Output of a DFT surrogate (not calculations).

crystal; space group; functional; rms Fermi velocity ⟨v_F²⟩^(1/2) [×10⁵ m/s]
Te7NiS5; Cmcm; ML-DFT-r2SCAN; 3.25
YMg2Au3; Fmmm; ML-DFT-r2SCAN; 6.61
Y4RhB; P4/mcc; ML-DFT-r2SCAN; 2.26
ZrNb2Al5; C2/m; ML-DFT-r2SCAN; 4.43
Ir3MgP2; Pmc21; ML-DFT-r2SCAN; 3.42
Rh3Au4Ag; P4/mmm; ML-DFT-r2SCAN; 4.11
Ba3Ag3Ga; P-1; ML-DFT-r2SCAN; 2.79
Sc2Ir2Ga3Ge; Cm; ML-DFT-r2SCAN; 5.16